ML-r²SCAN+rVV10 gives Ce(001) on SrF2(111) (fluorite structure) (remark: this method failed a lab check) a separation work of 0.61 J/m².
ML-r²SCAN+rVV10 gives Ba(110) deposited on YVO₄(110) (zircon type) (remark: this method failed a lab check) a separation work of 1.27 J/m².
ML-r²SCAN+rVV10 predicts that SrAc₂O₄(01-15) surface (space group No. 166) has an IP of 4.28 eV.
ML-DFT (r2SCAN) predicts that Pb4As2VSbO13 (space group P21) (temperature: 300) has a directionally averaged lattice thermal conductivity κl at room temperature for a monoisotopic composition (Peierls–Boltzmann equation, r2SCAN) of 0.66 W/m-K.
ML-r²SCAN+rVV10 with HSE06 band edges gives an orthorhombic LaScO₃(100)/spinel ZnRh₂O₄(110) heterostructure a valence band offset ΔEv (positive if lower in the substrate) of -1.48 eV.
ML-DFT (r2SCAN) gives the (101) surface of PdZn2InSe4 (space group I-42m) (from the bulk band edges) an IP of 5.49 eV.
ML-DFT (r2SCAN) gives amorphous Te55La34W11 oxide (remark: a learned potential made the glass) a static dielectric constant of 17.6.
ML-PBE0 gives H₄Si₃O₄ (space group No. 122) an electronic dielectric constant of 2.21.